According to ML-r2SCAN, the a-HfO$_{2}$–crystalline HfN interface (remark: a learned potential made the glass) has a rigid work of separation of 2.78 J m-2.
According to ML-HSE06, the (131) surface of NaCaO(OH) [Cmcm] (from the bulk band edges) has an IP of 5.05 eV.
According to ML-r2SCAN, Ir$_{6}$Co$_{2}$Fe$_{5}$ [C2/m, monoclinic] has a plasma frequency ω$_{p}$ of 3.33 eV.
According to ML-r2SCAN+rVV10, Sn$_{3}$FeSrNa$_{2}$I$_{12}$ [I4/mmm, tetragonal] has a m$_{h}$* of 0.48 mₑ.
According to ML-r2SCAN with HSE06 band edges, the point defect Al$_\text{P}$ in P [Fd-3m, cubic] (remark: further charges may be stable) has a (−1/0) defect level above the top of the valence band of 0.50 eV.
According to ML-r2SCAN with HSE06's shift, amorphous La90Mo10 oxide (remark: a learned potential made the glass; this method failed a lab check) has an estimated Tauc-plot optical bandgap of 4.05 eV.
According to ML-r2SCAN, LaPb$_{3}$ on a Si(001) substrate, with N segregated at the interface has an interfacial energy of 0.39 J m-2.
At the ML-r2SCAN+rVV10 level, the FeB-structured TiB(101)–Ni(111) interface (remark: this method failed a lab check) shows an interfacial cleavage energy of 4.43 J m-2.
At the ML model of the study of a defect (r2SCAN, against HSE06's band edges) level, the point defect v$_\text{N}$ in Sc$_{2}$NFCl$_{2}$ [Ibam, orthorhombic] (remark: further charges may be stable) shows a defect formation energy at mid-gap under the most favorable growth conditions of -0.40 eV.
At the ML-r2SCAN level, the (102) face of Sn$_{2}$Pt$_{2}$Ac [I4/mmm, tetragonal] shows a WF of 3.58 eV.
According to ML-HSE06, GaRbH$_{4}$ [P4$_{2}$/nmc, tetragonal] has a high-frequency dielectric constant of 2.58.
At the ML-HSE06 + spin-orbit coupling level, In0.5Ga0.5As0.9375P0.0625/InAs on InP(001) (remark: this method failed a lab check) shows a valence band offset E$_{v}$(In$_{0.5}$Ga$_{0.5}$As$_{0.9375}$P$_{0.0625}$) − E$_{v}$(InAs) of -0.16 eV.
According to ML-r2SCAN+rVV10 with HSE06 band edges, I4/mmm Gd2BiO2(001) on F-43m BAs(110) (remark: this method failed a lab check; 4f levels left out) has an n-type Schottky barrier height of 1.44 eV.
According to ML-r2SCAN+rVV10 with HSE06 band edges, Ia-3 Y2O3(110) on P3121 AlPO4(10-10) has a valence band offset E$_{v}$(Y$_{2}$O$_{3}$) − E$_{v}$(AlPO$_{4}$) of 2.83 eV.
At the ML-r2SCAN+rVV10 level, Sr$_{2}$K$_{3}$SbI$_{4}$ [P1, triclinic] shows a shear modulus of elasticity of 8.4 GPa.
According to ML-r2SCAN+rVV10, MnZnTe4 [C2/m] has a B$_{0}$ of 38.8 GPa.
According to ML-HSE06 + spin-orbit coupling, Hg0.6875Zn0.1875Cd0.125S0.0625Te0.9375/Zn0.0625Cd0.9375Te on CdTe(001) (remark: this method failed a lab check) has a valence band offset E$_{v}$(Hg$_{0.6875}$Zn$_{0.1875}$Cd$_{0.125}$S$_{0.0625}$Te$_{0.9375}$) − E$_{v}$(Zn$_{0.0625}$Cd$_{0.9375}$Te) of 0.34 eV.
According to an ML model of a dielectric-dependent hybrid + spin-orbit coupling, β-Al1.5In0.5O3/β-Al1.25In0.5Ga0.25O3 on β-Al1.25Ga0.75O3(−201) (remark: this method failed a lab check) has a conduction band offset E$_{c}$(β-Al$_{1.25}$In$_{0.5}$Ga$_{0.25}$O$_{3}$) − E$_{c}$(β-Al$_{1.5}$In$_{0.5}$O$_{3}$) of -0.39 eV.
At the ML-PBEsol + spin-orbit coupling level, MgZnNi6Sn4 [P6/mmm] shows an intrinsic resistivity at 300 K of 17.6 μΩ-cm.
According to ML-r2SCAN, LaMgSrSbO$_{6}$ [P312, trigonal] has a ΔE$_{f}$ of -2.83 eV/atom.
According to ML-r2SCAN+rVV10, a-(La$_{2}$O$_{3}$)$_{0.296}$(SrO)$_{0.519}$(Ta$_{2}$O$_{5}$)$_{0.185}$ (remark: a learned potential made the glass) has a ρ of 6.20 g/cm3.
At the ML-HSEsol level, In$_{2}$Na$_{5}$SbTe$_{4}$S$_{4}$ [P2, monoclinic] shows a static k value of 10.8.
At the ML-r2SCAN level, Mg3Sb2 [Ia-3] (temperature: 300) shows a direction-averaged phonon thermal conductivity of the isotopically pure crystal at 300 K from the Boltzmann transport equation with r2SCAN of 4.1 W/(m·K).
According to ML-HSE06, Al$_{2}$Zn$_{2}$O$_{5}$ [Pmc2$_{1}$, orthorhombic] has an estimated VBM–CBM gap of 3.92 eV.